Surrogate-model predictions

Within ML-estimated HSE06, Fe on Ga's site next to Se on As's site in zinc-blende GaAs is found to have a binding energy (Fermi level at the valence band's top) of 0.19 eV.
A nearest-neighbor pair of S at an O site and B replacing a Mg atom in rock-salt MgO was studied in ML-predicted HSE06 (remark: shallow levels aren't counted), where its thermodynamic 0/-1 level above the valence band equals 5.99 eV.
Within ML-HSE06, Se at an O site paired with a Sr atom occupying a Hf site in polar orthorhombic HfO2 (remark: shallow levels aren't counted) is found to have a transition level above valence band (+2/0) of 1.72 eV.
Within ML-HSE06, Mg on Si's site next to interstitial O in α-quartz SiO2 is found to have an energy released by the reaction Mg_Si(-2) + O_i(-2) → Mg_Si–O_i(-4) of -2.44 eV.
The nearest-neighbour pair of As occupying one O site and Sr on the Al sublattice in θ-Al2O3 (C2/m) was studied in estimated HSE06, where its energy released by the reaction As_O(+1) + Sr_Al(-1) → As_O–Sr_Al(0) equals 1.36 eV.
Fe substituting for B beside an As atom occupying a B site in h-BN (P63/mmc) was studied in ML-predicted HSE06, where its binding energy of the complex formed via As_B(0) + Fe_B(-1) → As_B–Fe_B(-1) equals 0.62 eV.
Within ML-predicted HSE06, the Cl_C-V_C complex in 3C-SiC (remark: shallow levels aren't counted) is found to have a ε(+2/+1) − E_V of 1.45 eV.
A complex of Ge in place of one Ga atom and Hf replacing a Ga atom in wurtzite GaN (P63mc) was studied in ML-HSE06 (remark: shallow levels aren't counted), where its ε(+2/0) − E_V equals 3.19 eV.
Interstitial F next to interstitial Si in c-Si was studied in ML-estimated HSE06 (remark: shallow levels aren't counted), where its transition level above valence band (+1/-1) equals 0.96 eV.
Within ML-estimated DFT-HSE06, vanadium migration by the interstitial mechanism in YOF (R-3m) (rhombohedral, charge +3) is found to have a migration barrier of 1.6 eV.
Within ML-HSE06, a complex of the Cd-on-Al substitution and the Mg-on-Al substitution at nearest-neighbour separation in wurtzite AlN is found to have a defect-pair binding energy for Cd_Al(-1) + Mg_Al(-1) → Cd_Al–Mg_Al(-2) of -0.6 eV.
Within ML-predicted HSE06, In on the Ge site next to Zn on the Ge site in germanium is found to have a stabilization energy of the pair in In_Ge(-1) + Zn_Ge(-2) + 2 h⁺ → In_Ge–Zn_Ge(-1) of 0.06 eV.
A complex of F on the O site and a C interstitial in bixbyite Y2O3 was studied in surrogate HSE06, where its binding energy associated with F_O(0) + C_i(-2) → F_O–C_i(-2) equals 1 eV.
A complex of Ca substituting for Ga and Na substituting for Ga in β-Ga2O3 was studied in ML-estimated HSE06, where its pair binding energy at total charge -3 equals -0.78 eV.
Within estimated r2SCAN, O migration by the interstitial mechanism in Si3N4 (P63/m) (β-phase, charge +2) is found to have a migration energy of 1.23 eV.
Within surrogate HSE06, the P_Ge-Sc_Ge complex in alpha-quartz GeO2 (P3121) is found to have a reaction energy gain for P_Ge(+1) + Sc_Ge(+1) → P_Ge–Sc_Ge(+2) of 0.16 eV.
The nearest-neighbour configuration of one P atom in place of a host Ca atom and an interstitial Cr atom in fluorite CaF2 was studied in ML-estimated HSE06, where its binding energy, neutral complex from neutral partners equals 3.01 eV.
Within estimated r2SCAN, diffusing Ga interstitials in the +3 charge state in C (Fd-3m) (diamond-cubic) is found to have a migration energy of 2.23 eV.
Cd in place of one B atom paired with a B vacancy in cubic BAs (F-43m) was studied in estimated HSE06, where its reaction energy gain for Cd_B(0) + v_B(0) → Cd_B–v_B(0) equals 1.35 eV.
A nearest-neighbor pair of Y substituting for Ga and Mo at an In site in CuAu-I ordered InGaAs2 (P-4m2) (an ordered alloy) was studied in ML-estimated HSE06, where its fixed-charge binding energy (q = +1) equals 0.1 eV.
Se in place of one O atom paired with a H interstitial in hexagonal La2O3 (P-3m1) was studied in surrogate HSE06 (remark: shallow levels aren't counted), where its transition level above valence band (+1/-1) equals 3.43 eV.
Within surrogate HSE06, the Fe_Si-Ta_Si pair in orthorhombic Si2N2O is found to have a binding energy evaluated at the valence band's top of 0.35 eV.
Within estimated HSE06, the first-neighbour pair formed by one Al atom in place of a host In atom and a single C atom replacing In in bixbyite In2O3 (remark: shallow levels aren't counted) is found to have a thermodynamic charge transition level (+2/+1) from the valence band of 0.69 eV.
A complex of germanium replacing a hafnium atom and nitrogen replacing an oxygen atom in HfZrO4 (Pc) (an ordered alloy) was studied in ML-HSE06, where its complex binding energy, Ge_Hf(0) + N_O(+5) → Ge_Hf–N_O(+5) equals 1.94 eV.